Approximate values from a learned model for possibly hypothetical materials (not calculations).

Compound	Theory	Remark	Result
In0.875Al0.125As0.5P0.5/Al0.5Ga0.5As0.625Sb0.375 interface (substrate: InP(001))	ML-HSE06 with spin–orbit coupling	this method failed a lab check	E_c(Al0.5Ga0.5As0.625Sb0.375) - E_c(In0.875Al0.125As0.5P0.5) 0.65 eV
GaAs1−xSbx (x = 0.875)/Al0.625Ga0.375As0.25Sb0.75 interface (substrate: InP(001))	ML-HSE06 with spin–orbit coupling	this method failed a lab check	E_c(Al0.625Ga0.375As0.25Sb0.75) - E_c(GaAs0.125Sb0.875) 0.17 eV
Zn0.75Mg0.25S0.8125Te0.1875/Cd0.375Mg0.625S on InP0.9375Sb0.0625(110)	ML-HSE06 with spin–orbit coupling	this method failed a lab check	E_c(Cd0.375Mg0.625S) - E_c(Zn0.75Mg0.25S0.8125Te0.1875) 0.10 eV
In0.5Al0.375Ga0.125As/InxAl1−xAs (x = 0.0625) interface (substrate: InP(001))	ML-HSE06 with spin–orbit coupling	this method failed a lab check	E_c(In0.0625Al0.9375As) - E_c(In0.5Al0.375Ga0.125As) 0.30 eV
In0.1875Al0.125Ga0.6875As0.375P0.625/GaAs1−xPx (x = 0.375) interface (substrate: GaAs(001))	ML-HSE06 with spin–orbit coupling	this method failed a lab check	E_c(GaAs0.625P0.375) - E_c(In0.1875Al0.125Ga0.6875As0.375P0.625) -0.05 eV
Al0.125Ga0.875As0.375Sb0.625/Sn interface (substrate: Si0.59375Ge0.40625(001))	ML-HSE06 with spin–orbit coupling	this method failed a lab check	E_c(Sn) - E_c(Al0.125Ga0.875As0.375Sb0.625) -0.25 eV
In0.0625Al0.6875Ga0.25Sb/In0.75Al0.25As0.75Sb0.25 interface (substrate: InAs(110))	ML-HSE06 with spin–orbit coupling	this method failed a lab check	E_c(In0.75Al0.25As0.75Sb0.25) - E_c(In0.0625Al0.6875Ga0.25Sb) -0.95 eV
ZnxCd1−xSe (x = 0.25)/In0.0625Al0.9375As0.4375Sb0.5625 interface (substrate: InP(110))	ML-HSE06 with spin–orbit coupling	this method failed a lab check	E_c(In0.0625Al0.9375As0.4375Sb0.5625) - E_c(Zn0.25Cd0.75Se) 0.88 eV
InxAl1−xAs (x = 0.5625)/Al0.25Ga0.75As0.375P0.625 interface (substrate: CdS(001))	ML-HSE06 with spin–orbit coupling	this method failed a lab check	E_c(Al0.25Ga0.75As0.375P0.625) - E_c(In0.5625Al0.4375As) 0.12 eV
AlAs/Al0.8125Ga0.1875As on In0.375Al0.625As(001)	ML-HSE06 with spin–orbit coupling	this method failed a lab check	E_c(Al0.8125Ga0.1875As) - E_c(AlAs) 0.08 eV
InxAl1−xN (x = 0.1875)/AlxGa1−xN (x = 0.875) interface (substrate: GaN(0001))	ML-HSE06 with spin–orbit coupling	this method failed a lab check	E_c(Al0.875Ga0.125N) - E_c(In0.1875Al0.8125N) 0.84 eV
Zn0.4375Mg0.5625S0.875Se0.125/Hg0.0625Mg0.9375S0.5625Se0.4375 interface (substrate: Si0.46875Ge0.53125(110))	ML-HSE06 with spin–orbit coupling	this method failed a lab check	E_c(Hg0.0625Mg0.9375S0.5625Se0.4375) - E_c(Zn0.4375Mg0.5625S0.875Se0.125) -0.15 eV
In0.375Al0.4375Ga0.1875As0.4375Sb0.5625/InxAl1−xAs (x = 0.875) interface (substrate: In0.25Al0.75As(001))	ML-HSE06 with spin–orbit coupling	this method failed a lab check	E_c(In0.875Al0.125As) - E_c(In0.375Al0.4375Ga0.1875As0.4375Sb0.5625) -0.73 eV
InAs/Al0.5625Ga0.4375P0.375Sb0.625 interface (substrate: In0.5Ga0.5As(001))	ML-HSE06 with spin–orbit coupling	this method failed a lab check	E_c(Al0.5625Ga0.4375P0.375Sb0.625) - E_c(InAs) 1.07 eV
CdSe/AlSb on AlSb(110)	ML-HSE06 with spin–orbit coupling	this method failed a lab check	E_c(AlSb) - E_c(CdSe) 1.39 eV
In0.75Al0.25As/Al0.9375Ga0.0625P0.25Sb0.75 on InAs(001)	ML-HSE06 with spin–orbit coupling	this method failed a lab check	E_c(Al0.9375Ga0.0625P0.25Sb0.75) - E_c(In0.75Al0.25As) 0.75 eV
Zn0.25Cd0.5Mg0.25S/Al0.625Ga0.375P0.75Sb0.25 on GaAs(001)	ML-HSE06 with spin–orbit coupling	this method failed a lab check	E_c(Al0.625Ga0.375P0.75Sb0.25) - E_c(Zn0.25Cd0.5Mg0.25S) 0.38 eV
InxGa1−xSb (x = 0.3125)/InxAl1−xSb (x = 0.1875) interface (substrate: AlSb(001))	ML-HSE06 with spin–orbit coupling	this method failed a lab check	E_c(In0.1875Al0.8125Sb) - E_c(In0.3125Ga0.6875Sb) 0.70 eV
InxAl1−xAs (x = 0.5625)/AlxGa1−xAs (x = 0.4375) interface (substrate: GaP0.875Sb0.125(001))	ML-HSE06 with spin–orbit coupling	this method failed a lab check	E_c(Al0.4375Ga0.5625As) - E_c(In0.5625Al0.4375As) 0.34 eV
GaSb/InxGa1−xP (x = 0.875) interface (substrate: InP(001))	ML-HSE06 with spin–orbit coupling	this method failed a lab check	E_c(In0.875Ga0.125P) - E_c(GaSb) -0.52 eV
In0.375Al0.625P/Si0.875Sn0.125 on GaAs0.25P0.75(110)	ML-HSE06 with spin–orbit coupling	this method failed a lab check	E_c(Si0.875Sn0.125) - E_c(In0.375Al0.625P) -0.25 eV
Al0.1875Ga0.8125N/In0.0625Al0.4375Ga0.5N on In0.0625Al0.9375N(0001)	ML-HSE06 with spin–orbit coupling	this method failed a lab check	E_c(In0.0625Al0.4375Ga0.5N) - E_c(Al0.1875Ga0.8125N) 0.06 eV
In0.9375Ga0.0625P0.4375Sb0.5625/Zn0.375Cd0.0625Mg0.5625S0.4375Se0.5625 interface (substrate: GaSb(110))	ML-HSE06 with spin–orbit coupling	this method failed a lab check	E_c(Zn0.375Cd0.0625Mg0.5625S0.4375Se0.5625) - E_c(In0.9375Ga0.0625P0.4375Sb0.5625) 0.22 eV
CdTe/HgxMg1−xSe (x = 0.375) interface (substrate: ZnTe(001))	ML-HSE06 with spin–orbit coupling	this method failed a lab check	E_c(Hg0.375Mg0.625Se) - E_c(CdTe) -0.58 eV